Neural-network predictions (not first-principles results):

## monolayer SnO on Rh(110)
ML-r2SCAN+rVV10 results
unrelaxed work of adhesion: 2.83 J m-2